Approximate values: calculated results with some random noise added.

If approximate r²SCAN+rVV10 with HSE06 band edges is used for F-43m BP(110) on Pnma MgB4(101), the resulting conduction offset (film less substrate) is 0.31 eV.
Result for AlAs (110) on a BiInO3 (100) substrate, approximate r²SCAN+rVV10 with HSE06 band edges level, conduction offset (film less substrate): -0.80 eV.
Applied to P4/nmm SnO(001) on P63mc GaN(11-20), approximate r²SCAN+rVV10 with HSE06 band edges gives the conduction offset (film less substrate) as about -2.0 eV.
System: Fddd InOF(011) on I4/mmm Na2HgO2(001); functional: approximate r²SCAN+rVV10 with HSE06 band edges; conduction offset (film less substrate): about -1.17 eV.
For cubic GaN (110) on a P (010) substrate, the conduction offset (film less substrate) at the approximate r²SCAN+rVV10 with HSE06 band edges level of theory is -0.9 eV.
System: La2O2Se (01-11) on a Cu3PSe4 (010) substrate; functional: approximate r²SCAN+rVV10 with HSE06 band edges; conduction offset (film less substrate): about 1.8 eV.
Approximate r²SCAN+rVV10 with HSE06 band edges | PbZrO3 (100) on a CuGaTe2 (110) substrate | conduction offset (film less substrate) | about 0.9 eV
The approximate r²SCAN+rVV10 with HSE06 band edges prediction for the conduction offset (film less substrate) of AgTaF6 (001) on a Xe (100) substrate is about -0.41 eV.
This section concerns B4C (010) on a LuNbO4 (010) substrate, whose conduction offset (film less substrate) in approximate r²SCAN+rVV10 with HSE06 band edges is about 1.45 eV.
Q: What is the approximate r²SCAN+rVV10 with HSE06 band edges conduction offset (film less substrate) for Ge2Sb2Te5 (0001) on a Bi4Te3 (10-14) substrate? A: 0.6 eV.
The conduction offset (film less substrate) for Fm-3m MgS(100) on R-3m NaLuS2(10-14), according to approximate r²SCAN+rVV10 with HSE06 band edges, is -0.26 eV.
For GaSb (110) on a RbNdS2 (10-14) substrate (remark: 4f levels left out), approximate r²SCAN+rVV10 with HSE06 band edges gives the conduction offset (film less substrate) as about -1.27 eV.
Entry for P63/mmc MoS2(0001) on P-62m CaAgAs(10-10): approximate r²SCAN+rVV10 with HSE06 band edges conduction offset (film less substrate) = about 0.48 eV.
With exchange and correlation described by approximate r²SCAN+rVV10 with HSE06 band edges, the conduction offset (film less substrate) for GdScO3 (001) on a KNiF3 (110) substrate (remark: 4f levels left out) is 1.62 eV.
The approximate r²SCAN+rVV10 with HSE06 band edges number for the conduction offset (film less substrate) of CsH (100) on an IrF3 (10-11) substrate is 1.5 eV.
